A fitted model's guesses for real and hypothetical materials (not calculations):

crystal, space group, system, theory, remark, result
Li2AuIn, F-43m, -, ML-r2SCAN, -, plasma energy in r2SCAN 7.72 eV
NiFeMn2N(111) surface, P4/mmm, -, ML-PBEsol, -, surface energy 2.34 J/m²
Sr3Ga6Ge2Si, R-3c, -, ML-r2SCAN, -, plasma frequency 3.11 eV
1L MoTe2/amorphous Al0.6P0.4O1.9 interface, -, -, ML-r2SCAN with hybrid band edges, a learned potential made the glass; this method failed a lab check, electron barrier 2.00 eV
TaS2/1L HfSe2 contact, -, -, ML-r2SCAN+rVV10 with HSE06 band edges, this method failed a lab check, electron barrier 1.14 eV
AuSb2 on BAs(001), -, -, ML-r2SCAN, -, interface energy 0.71 J/m²
CaCdTe2, Pmc21, -, ML-HSE06, -, electronic permittivity 5.37
FeMg4S5, R-3m, "aluminum at the magnesium position, in the growth that favours it most", ML-r2SCAN with HSE06 band edges, further charges may be stable, formation energy with Fermi level in mid gap 0.61 eV
"Te-As-Si-Se glass (21 at.% As, 13 at.% Si and 12 at.% Se, balance Te)", -, -, an ML model of a learned potential, -, density 4.77 g/cm³
CoPt14CuSi8, P-42m, -, ML-OFR2, -, formation energy -0.67 eV per atom
Bi4Ba11O5, Cc, -, ML-r2SCAN+rVV10, -, estimated band gap 1.17 eV
Hg2O4F, Cc, -, ML-r2SCAN+U and HSE06, -, electronic permittivity 4.31
RhCo3Ga8In2Al4(010) surface, Cmcm, -, ML-r2SCAN, -, work function 4.34 eV
TiAl(101) coating on Si-terminated 312 MAX-structured Ti3SiC2(0001), -, -, ML-r2SCAN+rVV10, this method failed a lab check, work of separation 3.71 J/m²
SrLa2O4, Pm-3n, -, ML-r2SCAN+rVV10, -, bulk modulus 102 GPa
YbCoB5O10, P21/c, -, ML-r2SCAN+U, -, estimated band gap 0.79 eV